Machine-learning estimates, not calculations

beta-Ga₂O₃ (space group C2/m), Cu–Li complex (Cuᵢ–Li_Ga) | surrogate hybrid DFT (HSE06) | E_bind (positive = bound) for Li_Ga⁻² + Cuᵢ⁺² ⇌ (Li_Ga-Cuᵢ)⁰: 2.83 eV
zinc-blende GaP (space group F-43m), Be on Ga's site next to K on Ga's site | ML-estimated hybrid DFT (HSE06) | E_bind (positive = bound) for Be_Ga⁻¹ + K_Ga⁻² ⇌ (Be_Ga-K_Ga)⁻³: -0.33 eV
4H-CSi, Ga–Cl complex (Ga_Si–Cl_Si) | estimated hybrid DFT (HSE06) (remark: shallow levels aren't counted) | (+2/+1) thermodynamic transition level above the valence band edge: 1.25 eV
zinc-blende InP (space group F-43m), La on In's site next to interstitial N | ML-predicted hybrid DFT (HSE06) | E_bind (positive = bound) for La_In⁰ + Nᵢ⁻¹ ⇌ (La_In-Nᵢ)⁻¹: 0.36 eV
2H-WS2 (space group P63/mmc), Se on S's site next to interstitial S | ML-estimated hybrid DFT (HSE06) | E_bind (positive = bound) for Se_S⁰ + Sᵢ⁰ ⇌ (Se_S-Sᵢ)⁰: -0.04 eV
zincblende AlAs, B interstitial migration, charge state +3 | ML-predicted DFT (r2SCAN) | migration barrier: 0.76 eV
zincblende CdTe, S interstitial migration, charge state 0 | ML-estimated DFT (r2SCAN) | migration barrier: 0.55 eV
wurtzite GaN, Fe–Zr complex (Feᵢ–Zr_Ga) | estimated hybrid DFT (HSE06) | E_bind (positive = bound) for p-type limit, EF = Ev: -1.03 eV